Estimates, from a fitted model

For each compound: ML-estimated E_g [electron volts]; ML-estimated melting point [K]; ML-estimated volume per atom [Å³]
AlAs0.86Sb0.14 | 1.84 1700 24
RbNbN2 | 2.30 1600 19.5
K2Ti7F18 | 3.41 1300 13.0
Sm2MnCuO6 | 1.24 1800 11.4
Ce15Ga8N25 | 2.57 1900 14.4
In1.8Sc0.2O3 (C2/m) | 3.72 2000 12.6
Ag6.4Cu1.6GeS6 | 1.19 1100 19.4
La0.95Ce0.05H2.9 | 1.75 1300 11.4
KCeAsS4 (P21/m) | 2.10 1100 26
Tb2MnPbO6 | 1.69 1800 12.9
Sb1.9V0.1O3 | 2.53 970 16.4
Li8SiSe6 | 3.26 1200 19.5
Ba0.28Sr1.72ZnWO6 | 3.64 1900 12.7
Er2WO6 | 3.86 2300 12.3
Rb2SiAg2S4 | 3.11 1100 26
KZn2B3O7 | 4.25 1200 12.4